Machine-learning estimates, not calculations

Compound  Space group  System  Functional  Result
4H-silicon carbide  -  ruthenium–vacancy pair moving on the silicon sublattice, charge state +4  ML-predicted HSE  migration barrier 5.51 eV
polar orthorhombic hafnium oxide  Pca2₁  pair made of vanadium in an interstitial position and nickel in an interstitial position  estimated HSE  binding energy (Niᵢ[1+] + vanadiumᵢ[1+] ⇌ (Niᵢ-vanadiumᵢ)[2+], isolated defects minus complex) 0.29 eV
theta-alumina  -  pair made of zinc on the aluminum site and hafnium on the aluminum site (Zn_Al–Hf_Al)  estimated HSE  binding energy (Hf_Al[1+] + Zn_Al[0] ⇌ (Hf_Al-Zn_Al)[1+], isolated defects minus complex) 0.16 eV
hexagonal gallium nitride  -  pair made of carbon on the gallium site and barium on the gallium site (C_Ga–Ba_Ga)  ML-estimated HSE  binding energy (Ba_Ga[1-] + C_Ga[1+] ⇌ (Ba_Ga-C_Ga)[0], isolated defects minus complex) 1.59 eV